# Values estimated by a neural network for possibly hypothetical materials (not calculations)

When P6/mmm TaB2(0001) on 4H SiC(10-10) is calculated with ML-r2SCAN+rVV10 with HSE06 band edges (remark: this method failed a lab check), the Schottky barrier height for electrons is 1.6 eV.
When Co(0001) on Sn-ended SrSnO3(010) (orthorhombic perovskite structure) is calculated with ML-r2SCAN+rVV10 with HSE06 band edges, the Schottky barrier height for electrons is 0.9 eV.